Machine-learning estimates, not calculations

Q: What does estimated r2SCAN+rVV10 give for LiI(100) on top of Au2O3(010)?
A: The W_sep is 1.52 J/m^2.

Q: What does estimated r2SCAN+rVV10 give for VFeSb(110) on top of CaSe(100)?
A: The W_sep is 0.87 J/m^2.